| Formula | Space group | Functional | Logarithmic volume derivative of the magnetic moment |
|---|---|---|---|
| FeMgSiF₉ | R3m, rhombohedral | ML-r2SCAN+U | -0.02 |
| Ag₂Mn₈Te₈O₂₇ | P2₁3, cubic | ML-r2SCAN+U | 0.10 |
| copper metaborate (CuB₂O₄) | C2/c, monoclinic | ML-r2SCAN+U | 0.05 |
| Sb₅Cu₆ | P4/mmm, tetragonal | ML-r²SCAN | 2.36 |
| In₃Pd₉Mn₄ | P3̄m1, trigonal | ML-r²SCAN | 0.26 |
| HfTi12In3Fe2Pd6 | P1 | ML-r²SCAN | 3.05 |
| ScY2Ni | Pnma | ML-r²SCAN | 1.31 |
| MnMoV₆ | I4/mmm, tetragonal | ML-r²SCAN | 8.71 |
| SrIr3In2 | P6/mmm | ML-r²SCAN | 3.88 |
| Mo₇Ni₅O₂₆ | P2, monoclinic | ML-r2SCAN+U | 0.02 |
| Ru₃Fe₃Nb₂ | R3m, rhombohedral | ML-r²SCAN | 0.98 |
| Mn₃Sr₂Sb₂O₂ | I4/mmm, tetragonal | ML-r²SCAN | 0.27 |
| Ti2NbGa2Ni3IrRh2 | P-4m2 | ML-r²SCAN | 2.82 |
| Mg2FeRh4Ba | P4/mmm | ML-r²SCAN | 0.39 |
| NiAlScSrO₅ | P1̄, triclinic | ML-r²SCAN | 0.04 |
| IrGa2Ge | Cmcm | ML-r²SCAN | 1.24 |
| Sc₃MoBa | P4/mmm, tetragonal | ML-r2SCAN+U | 1.01 |
| Eu₄Si₉As₃Pd₄ | Pmmm, orthorhombic | ML-r²SCAN | 0.04 |
| Ni₄Mg₇BaF₂₄ | Pc, monoclinic | ML-r2SCAN+U | -0.04 |
| Bi₁₃Cr₄Si₄ | F4̄3m, cubic | ML-r²SCAN | 0.97 |
| Rh₄Cu₃CdCl₁₂ | Im3̄, cubic | ML-r²SCAN | 0.76 |
| In₄Co₂La₃ | P6̄, hexagonal | ML-r²SCAN | 1.23 |
| Mn4YV5 | C2/m | ML-r²SCAN | 1.57 |
| CuFeAu₂ | P4/mmm, tetragonal | ML-r²SCAN | 0.39 |
| BaHfVO6 | P312 | ML-r²SCAN | 0.21 |
| Rh₇SnCo₁₄Ga₂₃Nb₂₁ | Cm, monoclinic | ML-r²SCAN | 4.20 |
| Al₂CuTi₉ | P4/mmm, tetragonal | ML-r²SCAN | 5.97 |
| Co₄Hf₂P₃ | P6̄2m, hexagonal | ML-r²SCAN | 2.68 |
| LaGd2Ni2Pd4C6 | P4/mbm | ML-r²SCAN | 0.05 |